# Predictions of a model fitted to DFT for possibly hypothetical materials (not calculations)

1. triclinic strontium magnesium tin carbide (SrMg$_3$Sn$_2$C) in P1: ML-r2SCAN estimated band gap 0.0 eV
2. Cs4AuCl3 in P4/nmm: ML-r2SCAN+rVV10 estimated band gap 3.2 eV
3. tetragonal Cr$_8$CoPd$_6$Au$_2$In$_8$ in P$\bar{4}$2m: ML-PBEsol estimated band gap 0.0 eV
4. CsNbO2 in C2/m: ML-r2SCAN+U estimated band gap 0.4 eV
5. RbSc13Ti6S32 in P2/m: ML-r2SCAN+rVV10 estimated band gap 1.0 eV
6. orthorhombic calcium copper tin nitride (Ca$_4$CuSnN$_2$) in Amm2: ML-r2SCAN estimated band gap 0.0 eV
7. Cs2SeBrClF4 in P-1: ML-r2SCAN estimated band gap 3.6 eV
8. Na3WO4F in Pnma: ML-r2SCAN0 estimated band gap 7.6 eV
9. rhombohedral scandium gallium oxide (Sc$_3$GaO$_6$) in R$\bar{3}$: ML-r2SCAN estimated band gap 5.0 eV
10. trigonal Sc$_2$TiSn$_2$W$_{62}$ intermetallic in P31m: ML-r2SCAN estimated band gap 0.0 eV
11. Sc3PtGa3Sn2 in P-62m: ML-r2SCAN estimated band gap 0.0 eV
12. IrMoO5 in P21/c: ML-r2SCAN+rVV10 estimated band gap 0.0 eV